Machine-learning estimates, not calculations

Fm-3m Rh(111) on Fm-3m SrCl2(111) by ML-r2SCAN+rVV10 (remark: this method failed a lab check: work of separation) => work of separation W_sep 0.7 J m⁻²
P-3m1 Co2AlSi2(0001) on P-1 Bi4O7(010) by ML-r2SCAN+rVV10 (remark: this method failed a lab check: work of separation) => work of separation W_sep 1.6 J m⁻²
Ni3Si (110) [Pm-3m]/SnO2 (110) [P42/mnm] by ML-r2SCAN+rVV10 (remark: this method failed a lab check: work of separation) => work of separation W_sep 2.1 J m⁻²
Fe(110) on Ta-ended Ta2AlC(0001) (211 MAX structure) by ML-r2SCAN+rVV10 (remark: this method has passed no lab check, and failed one on pairs that react) => work of separation W_sep 5.1 J m⁻²
YPt2 (111) [Fd-3m]/PrCd (100) [Pm-3m] by ML-r2SCAN+rVV10 => work of separation W_sep 3.2 J m⁻²
MgGeP2 (001) [I-42d]/Bi2OS2 (001) [P4/nmm] by ML-r2SCAN+rVV10 => work of separation W_sep 0.6 J m⁻²
Fd-3m YRh2(111) on Fm-3m Ir(111) by ML-r2SCAN+rVV10 => work of separation W_sep 4.3 J m⁻²
Ti5Se4 (100) [I4/m]/Ba2ZnO3 (001) [C2/c] by ML-r2SCAN+rVV10 (remark: this method failed a lab check: work of separation) => work of separation W_sep 0.7 J m⁻²
KSmS2 (0001) [R-3m]/Ba2OTe (001) [P4/nmm] by ML-r2SCAN+rVV10 => work of separation W_sep 0.2 J m⁻²
CdS (11-20) [P63mc]/Y2Ti2O7 (110) [Fd-3m] by ML-r2SCAN+rVV10 => work of separation W_sep 0.4 J m⁻²
Fm-3m Na2Se(110) on F-43m InSb(110) by ML-r2SCAN+rVV10 => work of separation W_sep 0.8 J m⁻²
LaCd (110) [Pm-3m]/AuSn (10-11) [P63/mmc] by ML-r2SCAN+rVV10 => work of separation W_sep 2.2 J m⁻²
P63/mmc TlInS2(0001) on Pbam Pb3O4(110) by ML-r2SCAN+rVV10 => work of separation W_sep 0.3 J m⁻²
MgWO4 (110) [P2/c]/SiO2 (001) [P41212] by ML-r2SCAN+rVV10 => work of separation W_sep 2 J m⁻²
I41md NbAs(103) on Pm-3m LaZn(110) by ML-r2SCAN+rVV10 => work of separation W_sep 2.2 J m⁻²
CoSi2 (111) [Fm-3m]/W2C (111) [Pbcn] by ML-r2SCAN+rVV10 => work of separation W_sep 4.1 J m⁻²